Estimated by a model fitted to DFT

crystal, functional, remark, work of separation [J/m²]
F4̄3m InP(111)B/R3̄c AlF₃(0001), ML-estimated r2SCAN+rVV10, -, 0.4
Pnma Ba3GeO(010) on I-4 ZnAl2Se4(100), ML-estimated r2SCAN+rVV10, -, 0.8
Fm3̄m ErAs(100)/P6₂22 TaGe₂(101̄0), ML-estimated r2SCAN+rVV10, -, 1.8
P6/mmm La₁₀Si₈O₃(101̄0)/P6̄m2 MoP(101̄0), ML-estimated r2SCAN+rVV10, -, 2.3
Fm3̄m Ni(100)/P1̄ CaGe₂O₅(100), ML-estimated r2SCAN+rVV10, this method failed a lab check: work of separation, 1.7
Fm3̄m Co₂MnSn(110)/Pm3̄m CoAl(110), ML-estimated r2SCAN+rVV10, -, 3.9
Pm3̄m HoTl(110)/P3̄1m Ta₂N(101̄0), ML-estimated r2SCAN+rVV10, -, 3.1
P6̄m2 MoP(101̄1)/I4/mcm Hf₂Si(101), ML-estimated r2SCAN+rVV10, -, 4.1
P3̄m1 TiSe₂(0001)/P4̄2₁m BaS₃(100), ML-estimated r2SCAN+rVV10, this method failed a lab check: work of separation, 0.3
I4/mmm ZrAl₃(001)/Fd3̄m Pd₁₃Te₃(100), ML-estimated r2SCAN+rVV10, -, 4.4
Pm3̄n Mo₃Si(111)/P6₃/mmc TlInS₂(0001), ML-estimated r2SCAN+rVV10, this method failed a lab check: work of separation, 1
Pca2₁ ZrO₂(110)/Fm3̄m Mg₂Ge(110), ML-estimated r2SCAN+rVV10, -, 1.7